Estimates for ideal, clean interfaces

At the ML-estimated r²SCAN+rVV10 level, Pm-3m TbHg(100) on P63/mmc Pm(0001) shows a work of separation W_sep of 2.35 J m⁻².
At the ML-estimated r²SCAN+rVV10 level, Pm-3m Fe4N(110) on P42/nmc Nb4O5(100) shows a work of separation W_sep of 3.26 J m⁻².